Estimated by a model fitted to DFT

Within surrogate HSE06, a gallium-on-zinc antisite complexed with niobium substituting for gallium (Ga_Zn–Nb_Ga) in indium gallium zinc oxide (InGaZnO4) (P2/m) (compositionally ordered alloy) is found to have a pairing energy for n-type limit, EF = Ec (positive if bound) of -0.62 eV.
Nb on Hf's site next to interstitial Fe in HfO2 (Pca21) was studied in ML-predicted HSE06, where its pairing energy for (Nb_Hf–Fe_i) (q = -4) from Nb_Hf (q = -2) + Fe_i (q = -2) (positive if bound) equals 0.53 eV.
Fluorine substituting for oxygen complexed with germanium substituting for zinc (F_O–Ge_Zn) in B4 zinc(II) oxide was studied in surrogate HSE06, where its pairing energy for p-type limit, EF = Ev (positive if bound) equals -1.32 eV.
Ge on Mo's site next to Mg on Mo's site in 2H-MoS2 (P63/mmc) was studied in estimated HSE06, where its pairing energy for (Ge_Mo–Mg_Mo) (q = -3) from Ge_Mo (q = -1) + Mg_Mo (q = -2) (positive if bound) equals -0.32 eV.
Within ML-estimated HSE06, a copper interstitial defect complexed with an iron interstitial defect (Cu_i–Fe_i) in c-elemental silicon is found to have a pairing energy for (Cu_i–Fe_i) (q = 0) from Cu_i (q = 0) + Fe_i (q = 0) (positive if bound) of 0.42 eV.
Si on Ga's site next to Te on As's site in zinc-blende GaAs (F-43m) was studied in estimated HSE06, where its pairing energy for neutral defects (positive if bound) equals -0.25 eV.
Within estimated HSE06, magnesium substituting for silicon complexed with sodium substituting for silicon (Mg_Si–Na_Si) in β-trisilicon tetranitride is found to have a pairing energy for EF = Ev + Eg/2 (positive if bound) of -1.58 eV.
Within ML-estimated HSE06, a vacancy of O next to interstitial Li in θ-Al2O3 (C2/m) is found to have a pairing energy for (v_O–Li_i) (q = +3) from v_O (q = +2) + Li_i (q = +1) (positive if bound) of -0.76 eV.
Within estimated HSE06, carbon substituting for titanium complexed with germanium substituting for titanium (C_Ti–Ge_Ti) in tetragonal strontium titanium oxide is found to have a pairing energy for neutral defects (positive if bound) of 0.05 eV.
Nitrogen substituting for fluorine complexed with yttrium substituting for calcium (N_F–Y_Ca) in fluorite calcium difluoride was studied in ML-HSE06, where its pairing energy for (N_F–Y_Ca) (q = +1) from N_F (q = 0) + Y_Ca (q = +1) (positive if bound) equals 0.28 eV.
Within surrogate HSE06, gallium substituting for tellurium complexed with a beryllium interstitial defect (Ga_Te–Be_i) in zinc telluride (ZnTe) (F-43m) is found to have a pairing energy for (Ga_Te–Be_i) (q = +1) from Ga_Te (q = -1) + Be_i (q = +2) (positive if bound) of 1.31 eV.
Within surrogate HSE06, aluminum substituting for silicon complexed with lithium substituting for silicon (Al_Si–Li_Si) in quartz (silicon dioxide) (P3_221) is found to have a pairing energy for (Al_Si–Li_Si) (q = +2) from Al_Si (q = +1) + Li_Si (q = +1) (positive if bound) of 1.64 eV.
Magnesium substituting for indium complexed with a hydrogen interstitial defect (Mg_In–H_i) in CuAu-I ordered InGaAs2 (P-4m2) (compositionally ordered alloy) was studied in ML-predicted HSE06, where its pairing energy for n-type limit, EF = Ec (positive if bound) equals 0.54 eV.
Within surrogate HSE06, Ti on La's site next to Ti on La's site in hexagonal La2O3 (P-3m1) is found to have a pairing energy for neutral defects (positive if bound) of 0.27 eV.
Within estimated HSE06, boron substituting for germanium complexed with tin substituting for silicon (B_Ge–Sn_Si) in zincblende SiGe (F-43m) (compositionally ordered alloy) is found to have a pairing energy for (B_Ge–Sn_Si) (q = -1) from B_Ge (q = -1) + Sn_Si (q = 0) (positive if bound) of 0.2 eV.
Yttrium substituting for zirconium complexed with a chlorine interstitial defect (Y_Zr–Cl_i) in baddeleyite (zirconium oxide) was studied in surrogate HSE06, where its pairing energy for (Y_Zr–Cl_i) (q = +2) from Y_Zr (q = 0) + Cl_i (q = +2) (positive if bound) equals 0.89 eV.
Within estimated HSE06, iron substituting for silicon complexed with phosphorus substituting for oxygen (Fe_Si–P_O) in hafnon (hafnium orthosilicate) is found to have a pairing energy for (Fe_Si–P_O) (q = +3) from Fe_Si (q = 0) + P_O (q = +3) (positive if bound) of 3.74 eV.
F on C's site next to Sb on Si's site in 4H-SiC (P63mc) was studied in ML-estimated HSE06, where its pairing energy for (F_C–Sb_Si) (q = +1) from F_C (q = 0) + Sb_Si (q = +1) (positive if bound) equals 1.73 eV.
Iodine substituting for arsenic complexed with niobium substituting for boron (I_As–Nb_B) in cubic boron monoarsenide was studied in estimated HSE06, where its pairing energy for (I_As–Nb_B) (q = +2) from I_As (q = +2) + Nb_B (q = 0) (positive if bound) equals 0.59 eV.
Substitutional indium complexed with substitutional silicon (In_Ge–Si_Ge) in diamond-cubic germanium was studied in ML-predicted HSE06, where its pairing energy for n-type limit, EF = Ec (positive if bound) equals 0 eV.
Within ML-HSE06, Zr on In's site next to interstitial N in zinc-blende InP (F-43m) is found to have a pairing energy for (Zr_In–N_i) (q = +2) from Zr_In (q = +1) + N_i (q = +1) (positive if bound) of 0.03 eV.
Nb on W's site next to Sc on W's site in 2H-WS2 (P63/mmc) was studied in surrogate HSE06, where its pairing energy for (Nb_W–Sc_W) (q = -2) from Nb_W (q = -1) + Sc_W (q = -1) (positive if bound) equals -0.61 eV.
Within surrogate HSE06, arsenic substituting for oxygen complexed with a nickel interstitial defect (As_O–Ni_i) in monoclinic gallia is found to have a pairing energy for (As_O–Ni_i) (q = -1) from As_O (q = -1) + Ni_i (q = 0) (positive if bound) of 0.57 eV.
Ba on Ga's site next to Cl on Sb's site in zinc-blende GaSb (F-43m) was studied in ML-HSE06, where its pairing energy for (Ba_Ga–Cl_Sb) (q = 0) from Ba_Ga (q = -1) + Cl_Sb (q = +1) (positive if bound) equals 1.18 eV.
Within estimated HSE06, beryllium substituting for zirconium complexed with magnesium substituting for hafnium (Be_Zr–Mg_Hf) in hafnium zirconate (HfZrO4) (Pc) (compositionally ordered alloy) is found to have a pairing energy for EF = Ev + Eg/2 (positive if bound) of -0.36 eV.
Within ML-estimated HSE06, the cadmium–vacancy pair (Cd_C–v_C) in cubic diamond (carbon) is found to have a pairing energy for EF = Ev + Eg/2 (positive if bound) of 8.81 eV.
Within ML-HSE06, a nitrogen-on-gallium antisite complexed with a potassium interstitial defect (N_Ga–K_i) in hexagonal gallium(III) nitride is found to have a pairing energy for neutral defects (positive if bound) of 2.2 eV.
Within ML-estimated HSE06, hafnium substituting for beryllium complexed with a copper interstitial defect (Hf_Be–Cu_i) in wurtzite beryllia is found to have a pairing energy for (Hf_Be–Cu_i) (q = -2) from Hf_Be (q = -1) + Cu_i (q = -1) (positive if bound) of 2.04 eV.
Magnesium substituting for zinc complexed with a missing sulfur atom (Mg_Zn–v_S) in zincblende zinc(II) sulfide was studied in ML-HSE06, where its pairing energy for (Mg_Zn–v_S) (q = -1) from Mg_Zn (q = 0) + v_S (q = -1) (positive if bound) equals 0.36 eV.
Within estimated HSE06, iron substituting for indium complexed with sodium substituting for indium (Fe_In–Na_In) in bixbyite indium sesquioxide is found to have a pairing energy for (Fe_In–Na_In) (q = +2) from Fe_In (q = +1) + Na_In (q = +1) (positive if bound) of 0.29 eV.
Niobium substituting for zirconium complexed with a chlorine interstitial defect (Nb_Zr–Cl_i) in zircon (ZrSiO4) was studied in ML-predicted HSE06, where its pairing energy for (Nb_Zr–Cl_i) (q = -2) from Nb_Zr (q = -1) + Cl_i (q = -1) (positive if bound) equals 0.43 eV.
Barium substituting for scandium complexed with a beryllium interstitial defect (Ba_Sc–Be_i) in cubic scandium(III) oxide was studied in ML-predicted HSE06, where its pairing energy for neutral defects (positive if bound) equals 3.67 eV.